Estimates from a network trained on simulations for real and hypothetical materials (not calculations).

When a NbIr/F-terminated diamond (111) stack is calculated with ML-r²SCAN with HSE06 band edges (remark: this method failed a lab check), the n-type Schottky barrier is 0.6 eV. We ran ML-r²SCAN with HSE06 band edges on an Ag3In/ZnO (10-10) stack (remark: this method failed a lab check) and found that its n-type Schottky barrier is 0.1 eV. We ran ML-r²SCAN with HSE06 band edges on Ti2N on 6H-SiC(000-1) (remark: this method failed a lab check) and found that its n-type Schottky barrier is 1.3 eV. We ran ML-r²SCAN with HSE06 band edges on a Ta5As4/ZnO (000-1) stack (remark: this method failed a lab check) and found that its n-type Schottky barrier is 0.2 eV. We ran ML-r²SCAN with HSE06 band edges on TaGe2 on Ga2AsSb(110) (remark: this method failed a lab check) and found that its n-type Schottky barrier is 0.1 eV. When a NiSi2/diamond (110) stack is calculated with ML-r²SCAN with HSE06 band edges (remark: this method failed a lab check), the n-type Schottky barrier is 4.4 eV. We ran ML-r²SCAN with HSE06 band edges on a RhGe/N-terminated diamond (001) stack (remark: this method failed a lab check) and found that its n-type Schottky barrier is 3.3 eV. When ScRe2 on Si(001) is calculated with ML-r²SCAN with HSE06 band edges (remark: this method failed a lab check), the n-type Schottky barrier is 0.3 eV. When a MoB/O-terminated diamond (001) stack is calculated with ML-r²SCAN with HSE06 band edges (remark: this method failed a lab check), the n-type Schottky barrier is 3.4 eV. When a ZrNi2Si2/GaSb (110) stack is calculated with ML-r²SCAN with HSE06 band edges (remark: this method failed a lab check), the n-type Schottky barrier is 0.3 eV. When an YGa2/4H-SiC (000-1) stack is calculated with ML-r²SCAN with HSE06 band edges (remark: this method failed a lab check), the n-type Schottky barrier is 2.0 eV. We ran ML-r²SCAN with HSE06 band edges on a PdAs2/F-terminated diamond (111) stack (remark: this method failed a lab check) and found that its n-type Schottky barrier is 1.2 eV. We ran ML-r²SCAN with HSE06 band edges on a ScGe/Ga2AsSb (110) stack (remark: this method failed a lab check) and found that its n-type Schottky barrier is 0.0 eV. When a Pd5B2/AlGaN2 (10-10) stack is calculated with ML-r²SCAN with HSE06 band edges (remark: this method failed a lab check), the n-type Schottky barrier is 1.8 eV. When a TiPt8/diamond (001) stack is calculated with ML-r²SCAN with HSE06 band edges (remark: this method failed a lab check), the n-type Schottky barrier is 4.4 eV. When an YPd3/4H-SiC (0001) stack is calculated with ML-r²SCAN with HSE06 band edges (remark: this method failed a lab check), the n-type Schottky barrier is 1.5 eV. We ran ML-r²SCAN with HSE06 band edges on a Ti5Te4/3C-SiC (110) stack (remark: this method failed a lab check) and found that its n-type Schottky barrier is 0.4 eV. We ran ML-r²SCAN with HSE06 band edges on a LaB6/Ga2AsSb (001) stack (remark: this method failed a lab check) and found that its n-type Schottky barrier is 0.0 eV. We ran ML-r²SCAN with HSE06 band edges on a Zr2Ga/GaSb (110) stack (remark: this method failed a lab check) and found that its n-type Schottky barrier is 0.3 eV. When PtTe on β-Ga2O3(100) is calculated with ML-r²SCAN with HSE06 band edges (remark: this method failed a lab check), the n-type Schottky barrier is 1.1 eV. We ran ML-r²SCAN with HSE06 band edges on Ta5Si3 on O-terminated diamond(001) (remark: this method failed a lab check) and found that its n-type Schottky barrier is 3.3 eV. When a Pt2Ge/Si (111) stack, with Zn segregated at the interface is calculated with ML-r²SCAN with HSE06 band edges (remark: this method failed a lab check), the n-type Schottky barrier is 0.7 eV. When a VAu2/AlGaN2 (10-10) stack is calculated with ML-r²SCAN with HSE06 band edges (remark: this method failed a lab check), the n-type Schottky barrier is 1.7 eV. When a MoNi3/6H-SiC (0001) stack is calculated with ML-r²SCAN with HSE06 band edges (remark: this method failed a lab check), the n-type Schottky barrier is 1.3 eV.